Estimates for ideal, clean interfaces

{"compound": "TiN(001) on TaN-ended TaN(11−21) (ε-TaN structure)", "method": "ML-r2SCAN+rVV10", "remark": "this method has passed no lab check, and failed one on pairs that react", "interface separation energy [J/m²]": 2.49}
{"compound": "Pm-3m TbMg(110) on F-43m DyNiSb(110)", "method": "ML-r2SCAN+rVV10", "remark": "this method failed a lab check: work of separation", "work of separation per unit area [J/m²]": 1.94}
{"compound": "P63/mmc Zn(10-10) on I41/amd Sn(100)", "method": "ML-r2SCAN+rVV10", "work of separation per unit area [J/m²]": 0.97}
{"compound": "cubic HoTl(111)/tetragonal SrTiN₂(001) junction", "method": "ML-r2SCAN+rVV10", "remark": "this method failed a lab check: work of separation", "work of separation per unit area [J/m²]": 1.22}
{"compound": "P-31c Ti3O(10-11) on P63/mmc Ta2GaC(0001)", "method": "ML-r2SCAN+rVV10", "work of separation per unit area [J/m²]": 4.31}
{"compound": "P-6m2 WC(10-11) on Pm-3m TmMg(100)", "method": "ML-r2SCAN+rVV10", "work of separation per unit area [J/m²]": 3.64}
{"compound": "L12 ScRh₃(110)/cubic BAs(110) junction", "method": "ML-r2SCAN+rVV10", "remark": "this method failed a lab check: work of separation", "work of separation per unit area [J/m²]": 3.6}
{"compound": "cubic HfO₂(110)/orthorhombic Ge₂ON₂(110) junction", "method": "ML-r2SCAN+rVV10", "work of separation per unit area [J/m²]": 2.26}
{"compound": "tetragonal Cr₅B₃(001)/orthorhombic Gd₃NbO₇(010) junction", "method": "ML-r2SCAN+rVV10", "remark": "this method failed a lab check: work of separation", "work of separation per unit area [J/m²]": 1.89}
{"compound": "cubic Yb(111)/cubic V₃Sb(110) junction", "method": "ML-r2SCAN+rVV10", "work of separation per unit area [J/m²]": 2.49}
{"compound": "cubic Ge(111)/cubic AlP(111)A junction", "method": "ML-r2SCAN+rVV10", "work of separation per unit area [J/m²]": 1.58}
{"compound": "tetragonal Nb₄O₅(100)/trigonal CaZn₂As₂(10-11) junction", "method": "ML-r2SCAN+rVV10", "remark": "this method failed a lab check: work of separation", "work of separation per unit area [J/m²]": 1.57}
{"compound": "Pm-3m MgAg(110) on I4/mmm Mn2Au(001)", "method": "ML-r2SCAN+rVV10", "work of separation per unit area [J/m²]": 2.15}
{"compound": "C2/m Pt3Si(11-1) on Fm-3m Mg2Sn(111)", "method": "ML-r2SCAN+rVV10", "remark": "this method failed a lab check: work of separation", "work of separation per unit area [J/m²]": 2.15}
{"compound": "Ga(010) on top of YSi(010) (CrB type)", "method": "ML-r2SCAN+rVV10", "remark": "this method has passed no lab check, and failed one on pairs that react", "interface separation energy [J/m²]": 1.9}
{"compound": "cubic ScSb(100)/tetragonal TiAl(101) junction", "method": "ML-r2SCAN+rVV10", "work of separation per unit area [J/m²]": 2.03}